Surrogate-model predictions

| formula | symmetry | system | theory | remark | result |
|---|---|---|---|---|---|
| BN (boron nitride) | F-43m | Na–H complex (Na_i–H_i) | surrogate HSE06 hybrid DFT | - | pair binding energy ((H_i-Na_i)•• from H_i• + Na_i•, positive = bound) -0.14 eV |
| cubic yttria | - | Na–Zr complex (Na_i–Zr_Y) | ML-HSE06 hybrid DFT | shallow levels aren't counted | acceptor ionization energy (-1/0) 5.64 eV |
| diamond cubic Si | Fd-3m | vacancy of Si next to interstitial Na | surrogate HSE06 hybrid DFT | - | pair binding energy ((V_Si-Na_i)′′ from V_Si′′ + Na_i• + e⁻, positive = bound) 1.46 eV |
| tetragonal germania | - | Be–Ag complex (Be_Ge–Ag_Ge) | ML-predicted HSE06 hybrid DFT | shallow levels aren't counted | transition level ε(-4/-3) measured from the VBM 2.55 eV |
| TiO2 | P42/mnm | Cl migration by the vacancy mechanism, rutile, on O's site, paired with a vacancy of O, charge +1 | ML-predicted r2SCAN meta-GGA | - | migration barrier 2.5 eV |
| c-boron arsenide | - | P–Mo complex (P_As–Mo_B) | ML-estimated HSE06 hybrid DFT | - | pair binding energy (neutral pair from neutral constituents, positive = bound) 0.52 eV |
| beta-silicon nitride | - | Ti–Ga complex (Ti_Si–Ga_Si) | ML-estimated HSE06 hybrid DFT | - | pair binding energy (EF = Ev + Eg/2, positive = bound) 0.02 eV |
| m-zirconium dioxide | - | Zn–P complex (Zn_Zr–P_O) | ML-HSE06 hybrid DFT | - | pair binding energy (neutral pair from neutral constituents, positive = bound) 5.02 eV |
| monoclinic hafnia | P21/c | Ta–Mn complex (Ta_Hf–Mn_Hf) | estimated HSE06 hybrid DFT | - | pair binding energy ((Mn_Hf-Ta_Hf)′ from Mn_Hf′′ + Ta_Hf•, positive = bound) 0.66 eV |
| C | Fd-3m | Hf on C's site next to S on C's site | ML-HSE06 hybrid DFT | - | pair binding energy (p-type limit, EF = Ev, positive = bound) -0.3 eV |
| alpha-quartz silicon dioxide | P3221 | Si–P complex (Si_O–P_Si) | surrogate HSE06 hybrid DFT | shallow levels aren't counted | acceptor ionization energy (-1/0) 4.68 eV |
| Si2N2O (disilicon dinitride oxide) | Cmc21 | vacancy–S complex (V_O–S_N) | surrogate HSE06 hybrid DFT | - | pair binding energy ((S_N-V_O)× from S_N× + V_O×, positive = bound) 1.12 eV |
| ZrSiO4 | I41/amd | Al on Si's site next to B on Si's site | surrogate HSE06 hybrid DFT | shallow levels aren't counted | donor ionization energy (0/+1) 5.99 eV |
| CdTe (cadmium telluride) | - | migration of the Ge interstitial, 4+ charge state | ML-r2SCAN meta-GGA | - | migration barrier 1.22 eV |
| InP (indium(III) phosphide) | - | O–Ag complex (O_P–Ag_In) | ML-HSE06 hybrid DFT | - | pair binding energy ((Ag_In-O_P)× from Ag_In′ + O_P•, positive = bound) 0.98 eV |
| 4H-silicon carbide | - | migration of the In interstitial, 1+ charge state | estimated HSE06 hybrid DFT | - | migration barrier 2.42 eV |